# ML estimates for possibly hypothetical materials (not calculations)

## Ti dissolved in Rh at 500 K
ML-r2SCAN results
free energy of segregation to grain boundaries: -0.16 eV

## Sn dissolved in Ti at 800 K
ML-r2SCAN results
free energy of segregation to grain boundaries: -0.23 eV

## H dissolved in Cu at 900 K
ML-r2SCAN results
free energy of segregation to grain boundaries: -0.19 eV

## V dissolved in Pd at 550 K
ML-r2SCAN results
free energy of segregation to grain boundaries: -0.09 eV

## zirconium in hexagonal close-packed cobalt at 750 K
ML-r2SCAN results
free energy of segregation to grain boundaries: -0.89 eV

## F in Al at 750 K
ML-r2SCAN results
free energy of segregation to grain boundaries: -0.73 eV

## C in Ni at 600 K
ML-r2SCAN results
free energy of segregation to grain boundaries: -0.81 eV

## B dissolved in Al at 750 K
ML-r2SCAN results
free energy of segregation to grain boundaries: -0.77 eV

## K in Ni at 550 K
ML-r2SCAN results
free energy of segregation to grain boundaries: -2.01 eV

## Br dissolved in Ru at 800 K
ML-r2SCAN results
free energy of segregation to grain boundaries: -1.54 eV

## Ca dissolved in Cu at 750 K
ML-r2SCAN results
free energy of segregation to grain boundaries: -1.34 eV

## P dissolved in Al at 500 K
ML-r2SCAN results
free energy of segregation to grain boundaries: -0.60 eV

## Sc in Cu at 650 K
ML-r2SCAN results
free energy of segregation to grain boundaries: -0.81 eV

## Na dissolved in Mo at 600 K
ML-r2SCAN results
free energy of segregation to grain boundaries: -1.15 eV

## K dissolved in Mo at 800 K
ML-r2SCAN results
free energy of segregation to grain boundaries: -2.25 eV

## Ir dissolved in Pd at 450 K
ML-r2SCAN results
free energy of segregation to grain boundaries: -0.15 eV

## Tl dissolved in Mo at 550 K
ML-r2SCAN results
free energy of segregation to grain boundaries: -1.37 eV

## N in Ni at 850 K
ML-r2SCAN results
free energy of segregation to grain boundaries: -0.80 eV

## Y dissolved in Al at 750 K
ML-r2SCAN results
free energy of segregation to grain boundaries: -0.91 eV

## Cr in Ag at 550 K
ML-r2SCAN results
free energy of segregation to grain boundaries: -0.04 eV

## Sb dissolved in Co at 550 K
ML-r2SCAN results
free energy of segregation to grain boundaries: -0.68 eV

## Br dissolved in Cu at 700 K
ML-r2SCAN results
free energy of segregation to grain boundaries: -1.12 eV

## V in hcp Co at 450 K
ML-r2SCAN results
free energy of segregation to grain boundaries: -0.17 eV

## Br dissolved in Ag at 500 K
ML-r2SCAN results
free energy of segregation to grain boundaries: -0.55 eV